Machine-learning estimates, not calculations

1. 2H-MoS2, Mg in place of one Mo atom beside Al substituting for Mo: surrogate HSE06 pair binding energy for a Fermi level at the conduction band's bottom -1.81 eV
2. monoclinic ZrO2, Ag_Zr substitution paired with a Ga atom occupying an O site: ML-HSE06 binding energy with the Fermi level at the conduction band's bottom -0.51 eV
3. alpha-Al2O3 in R-3c, Mo_Al substitutional defect adjacent to La occupying one Al site: ML-estimated HSE06 binding energy with pair and constituents neutral 0.28 eV
4. HfZrO4 in Pc, As_Hf-V_Hf pair, an ordered alloy: ML-predicted HSE06 association energy for As_Hf(-3) + v_Hf(-4) → As_Hf–v_Hf(-7) -1.01 eV
5. beta-Ga2O3, Cu occupying one Ga site and an interstitial Ni atom on neighbouring sites: ML-HSE06 binding energy for Cu_Ga(-2) + Ni_i(+1) → Cu_Ga–Ni_i(-1) 1.58 eV
6. diamond cubic Si in Fd-3m, complex of Ag on the Si site and Al on the Si site: ML-predicted HSE06 binding energy (positive if they attract) (Ag_Si(0) + Al_Si(-1) → Ag_Si–Al_Si(-1)) 0.75 eV
7. 4H-SiC in P63mc, Ga_C-Ge_C complex: ML-predicted HSE06 binding energy in the neutral charge state 0.12 eV
8. MgO in Fm-3m, Sr_Mg substitution next to a Ni interstitial: ML-HSE06 complex binding energy, Sr_Mg(0) + Ni_i(+1) → Sr_Mg–Ni_i(+1) 0.11 eV